Surrogate-model predictions

estimated HSE run on HfO2 [Pca2_1], Ni–Zr complex (Ni(i)–Zr(Hf)) finished: pairing energy for Zr(Hf)⁰ + Ni(i)⁺⁴ → (Zr(Hf)-Ni(i))⁺⁴ (positive means attraction) = 0.05 eV